# A fitted model's guesses for real and hypothetical materials

When amorphous Hf$_{0.53}$Al$_{0.23}$Si$_{0.15}$Sc$_{0.09}$O$_{1.84}$ is calculated with ML-r2SCAN+rVV10 (remark: a learned potential made the glass), the Young's modulus is 135 GPa.
When amorphous Si$_{0.4}$La$_{0.37}$Al$_{0.14}$B$_{0.09}$O$_{1.7}$ is calculated with ML-r2SCAN+rVV10 (remark: a learned potential made the glass), the Young's modulus is 75 GPa.
We ran ML-r2SCAN+rVV10 on amorphous Sn47Ge31Zr22 oxide (remark: a learned potential made the glass) and found that its Young's modulus is 109 GPa.
When amorphous Ba$_{29}$P$_{16}$W$_{55}$ is calculated with ML-DFT-r2SCAN (remark: a learned potential made the glass; the modulus is about 15% above a fully relaxed glass's), the Young's modulus is 51.4 GPa.
We ran ML-r2SCAN+rVV10 on amorphous B$_{0.74}$P$_{0.26}$O$_{1.76}$ (remark: a learned potential made the glass) and found that its Young's modulus is 41.1 GPa.
We ran ML-r2SCAN+rVV10 on amorphous Ga$_{15}$S$_{78}$Se$_7$ (remark: a learned potential made the glass) and found that its Young's modulus is 15.4 GPa.
When amorphous Ge$_{13}$Sb$_4$Se$_{18}$Te$_{65}$ is calculated with ML-r2SCAN+rVV10 (remark: a learned potential made the glass), the Young's modulus is 18.5 GPa.
When amorphous Ge$_{26}$Sb$_{44}$Se$_{30}$ is calculated with ML-r2SCAN+rVV10 (remark: a learned potential made the glass), the Young's modulus is 31.8 GPa.
We ran ML-r2SCAN+rVV10 on amorphous Al53B26Co21 oxide (remark: a learned potential made the glass) and found that its Young's modulus is 115 GPa.
When amorphous C87H13 at 1.817 g/cm³ is calculated with ML-r2SCAN+rVV10 (remark: a learned potential made the glass), the Young's modulus is 163 GPa.
We ran ML-r2SCAN+rVV10 on amorphous N$_{0.6}$Cr$_{0.4}$ (2.714 g/cm3) (remark: a learned potential made the glass) and found that its Young's modulus is 229 GPa.
When amorphous Cu$_5$Pt$_{24}$W$_7$Zr$_{64}$ is calculated with ML-DFT-r2SCAN (remark: a learned potential made the glass; the modulus is about 15% above a fully relaxed glass's), the Young's modulus is 85 GPa.
We ran ML-r2SCAN+rVV10 on amorphous In59Zr22Sn19 oxide (remark: a learned potential made the glass) and found that its Young's modulus is 116 GPa.
When amorphous H$_{0.55}$N$_{0.45}$ (2.380 g/cm3) is calculated with ML-r2SCAN+rVV10 (remark: a learned potential made the glass), the Young's modulus is 202 GPa.
We ran ML-r2SCAN+rVV10 on amorphous As$_{31}$Si$_{19}$Sn$_{45}$Te$_5$ (remark: a learned potential made the glass) and found that its Young's modulus is 49.2 GPa.
We ran ML-r2SCAN+rVV10 on amorphous Zr$_{0.72}$La$_{0.28}$O$_{1.86}$ (remark: a learned potential made the glass) and found that its Young's modulus is 118 GPa.
When amorphous Si$_{0.9}$Hf$_{0.1}$O$_x$N$_y$ (N/(N+O) = 0.63) is calculated with ML-r2SCAN+rVV10 (remark: a learned potential made the glass), the Young's modulus is 183 GPa.
We ran ML-r2SCAN+rVV10 on amorphous Nb$_{14}$Se$_{24}$Te$_{62}$ (remark: a learned potential made the glass) and found that its Young's modulus is 21.1 GPa.
When amorphous Ti$_{0.76}$La$_{0.24}$O$_{1.88}$ is calculated with ML-r2SCAN+rVV10 (remark: a learned potential made the glass), the Young's modulus is 110 GPa.
When amorphous C$_{46}$P$_{31}$W$_{23}$ (2.209 g/cm3) is calculated with ML-r2SCAN+rVV10 (remark: a learned potential made the glass), the Young's modulus is 170 GPa.
When amorphous Al$_{0.45}$In$_{0.44}$Ga$_{0.11}$O$_{1.5}$ is calculated with ML-r2SCAN+rVV10 (remark: a learned potential made the glass), the Young's modulus is 122 GPa.
When amorphous Te59Y41 oxide is calculated with ML-r2SCAN+rVV10 (remark: a learned potential made the glass), the Young's modulus is 56 GPa.
When amorphous Hf$_{0.41}$Ba$_{0.36}$Si$_{0.16}$La$_{0.07}$O$_x$N$_y$ (N/(N+O) = 0.4) is calculated with ML-r2SCAN+rVV10 (remark: a learned potential made the glass), the Young's modulus is 76 GPa.
When amorphous Co$_{93}$H$_7$ (2.404 g/cm3) is calculated with ML-r2SCAN+rVV10 (remark: a learned potential made the glass), the Young's modulus is 190 GPa.
When amorphous Y61La39 is calculated with ML-DFT-r2SCAN (remark: a learned potential made the glass; the modulus is about 15% above a fully relaxed glass's), the Young's modulus is 32.0 GPa.
When amorphous Ge$_{11}$Se$_{57}$Te$_{32}$ is calculated with ML-r2SCAN+rVV10 (remark: a learned potential made the glass), the Young's modulus is 15.6 GPa.
We ran ML-r2SCAN+rVV10 on amorphous Ge60Ta38B2 oxide (remark: a learned potential made the glass) and found that its Young's modulus is 66 GPa.
We ran ML-r2SCAN+rVV10 on amorphous Zr$_{0.66}$Hf$_{0.18}$La$_{0.08}$Ti$_{0.08}$O$_{1.96}$ (remark: a learned potential made the glass) and found that its Young's modulus is 134 GPa.
When amorphous Ge$_{23}$Se$_{44}$Te$_{33}$ is calculated with ML-r2SCAN+rVV10 (remark: a learned potential made the glass), the Young's modulus is 16.3 GPa.
We ran ML-r2SCAN+rVV10 on amorphous Si61C29N10 at 2.359 g/cm³ (remark: a learned potential made the glass) and found that its Young's modulus is 153 GPa.
We ran ML-r2SCAN+rVV10 on amorphous B$_{0.56}$P$_{0.44}$O$_{1.94}$ (remark: a learned potential made the glass) and found that its Young's modulus is 46.8 GPa.
We ran ML-DFT-r2SCAN on amorphous B$_{39}$Co$_8$Mo$_{17}$W$_{36}$ (remark: a learned potential made the glass; the modulus is about 15% above a fully relaxed glass's) and found that its Young's modulus is 282 GPa.